junction between In0.25Al0.75As0.375Sb0.625 and Zn0.5Mg0.5Se0.6875Te0.3125 (substrate: InP(001)) by ML-HSE06+SOC (remark: this method failed a lab check) -> valence band offset ΔEv (positive if lower in Zn0.5Mg0.5Se0.6875Te0.3125) 1.22 eV
In0.5Al0.5As0.3125P0.6875/Al0.875Ga0.125As0.4375Sb0.5625 on In0.3125Ga0.6875As(001) by ML-HSE06+SOC (remark: this method failed a lab check) -> valence band offset ΔEv (positive if lower in Al0.875Ga0.125As0.4375Sb0.5625) -0.77 eV
Si0.375Ge0.625/GaP0.5Sb0.5 on Ge0.9Sn0.1(001) by ML-HSE06+SOC (remark: this method failed a lab check) -> valence band offset ΔEv (positive if lower in GaP0.5Sb0.5) 0.14 eV
junction between Al0.4375Ga0.5625As and ZnSe (substrate: GaAs(001)) by ML-HSE06+SOC (remark: this method failed a lab check) -> valence band offset ΔEv (positive if lower in ZnSe) 0.72 eV
junction between Zn0.125Mg0.875S0.3125Se0.6875 and In0.5Al0.5As0.875Sb0.125 (substrate: InAs0.875Sb0.125(001)) by ML-HSE06+SOC (remark: this method failed a lab check) -> valence band offset ΔEv (positive if lower in In0.5Al0.5As0.875Sb0.125) -1.59 eV
junction between In0.25Al0.75As0.3125Sb0.6875 and Al0.5Ga0.5Sb (substrate: In0.625Al0.375As(001)) by ML-HSE06+SOC (remark: this method failed a lab check) -> valence band offset ΔEv (positive if lower in Al0.5Ga0.5Sb) -0.28 eV
junction between CdS0.4375Se0.3125Te0.25 and Al0.1875Ga0.8125As (substrate: GaSb(001)) by ML-HSE06+SOC (remark: this method failed a lab check) -> valence band offset ΔEv (positive if lower in Al0.1875Ga0.8125As) -0.82 eV
junction between In0.625Al0.375As and Al0.8125Ga0.1875As0.6875P0.3125 (substrate: GaSb(001)) by ML-HSE06+SOC (remark: this method failed a lab check) -> valence band offset ΔEv (positive if lower in Al0.8125Ga0.1875As0.6875P0.3125) 0.03 eV
In0.375Ga0.625As0.6875Sb0.3125/AlSb on InAs(001) by ML-HSE06+SOC (remark: this method failed a lab check) -> valence band offset ΔEv (positive if lower in AlSb) 0.17 eV
junction between In0.375Al0.625P and GaAs (substrate: AlP0.75Sb0.25(001)) by ML-HSE06+SOC (remark: this method failed a lab check) -> valence band offset ΔEv (positive if lower in GaAs) -0.82 eV
junction between Al0.5Ga0.5As and GaAs0.625P0.375 (substrate: GaAs(110)) by ML-HSE06+SOC (remark: this method failed a lab check) -> valence band offset ΔEv (positive if lower in GaAs0.625P0.375) -0.17 eV
Cd0.4375Mg0.5625S0.4375Se0.5625/Al0.25Ga0.75As0.75Sb0.25 on InP(001) by ML-HSE06+SOC (remark: this method failed a lab check) -> valence band offset ΔEv (positive if lower in Al0.25Ga0.75As0.75Sb0.25) -1.77 eV
In0.1875Al0.1875Ga0.625N/Al0.875Ga0.125N on GaN(10−10) by ML-HSE06+SOC (remark: this method failed a lab check) -> valence band offset ΔEv (positive if lower in Al0.875Ga0.125N) 0.55 eV
junction between In0.5Al0.5As0.4375Sb0.5625 and AlAs0.25Sb0.75 (substrate: MgSe(001)) by ML-HSE06+SOC (remark: this method failed a lab check) -> valence band offset ΔEv (positive if lower in AlAs0.25Sb0.75) 0.15 eV
In0.25Ga0.75As0.25P0.75/In0.5Al0.375Ga0.125P on GaAs(110) by ML-HSE06+SOC (remark: this method failed a lab check) -> valence band offset ΔEv (positive if lower in In0.5Al0.375Ga0.125P) 0.36 eV
junction between In0.875Ga0.125As and In0.75Al0.25P (substrate: GaAs(110)) by ML-HSE06+SOC (remark: this method failed a lab check) -> valence band offset ΔEv (positive if lower in In0.75Al0.25P) 0.82 eV
ZnSe0.875Te0.125/Al0.875Ga0.125As0.75Sb0.25 on GaAs0.9375P0.0625(001) by ML-HSE06+SOC (remark: this method failed a lab check) -> valence band offset ΔEv (positive if lower in Al0.875Ga0.125As0.75Sb0.25) -0.74 eV
junction between In0.25Al0.75N and AlN (substrate: GaN(10−10)) by ML-HSE06+SOC (remark: this method failed a lab check) -> valence band offset ΔEv (positive if lower in AlN) 0.37 eV
junction between GaAs0.875Sb0.125 and AlP (substrate: AlAs0.0625P0.9375(001)) by ML-HSE06+SOC (remark: this method failed a lab check) -> valence band offset ΔEv (positive if lower in AlP) 1.54 eV
junction between AlAs0.1875P0.8125 and AlSb (substrate: GaAs(001)) by ML-HSE06+SOC (remark: this method failed a lab check) -> valence band offset ΔEv (positive if lower in AlSb) -1.52 eV
In0.5Ga0.5As0.25P0.75/In0.625Al0.375P on AlAs(001) by ML-HSE06+SOC (remark: this method failed a lab check) -> valence band offset ΔEv (positive if lower in In0.625Al0.375P) 0.33 eV
junction between Al0.8125Ga0.1875P and GaP (substrate: GaAs(001)) by ML-HSE06+SOC (remark: this method failed a lab check) -> valence band offset ΔEv (positive if lower in GaP) -0.50 eV
junction between Si0.84375Sn0.15625 and Si0.71875Ge0.1875Sn0.09375 (substrate: Si(001)) by ML-HSE06+SOC (remark: this method failed a lab check) -> valence band offset ΔEv (positive if lower in Si0.71875Ge0.1875Sn0.09375) 0.02 eV
In0.9375Ga0.0625P/AlSb on InP(001) by ML-HSE06+SOC (remark: this method failed a lab check) -> valence band offset ΔEv (positive if lower in AlSb) -0.88 eV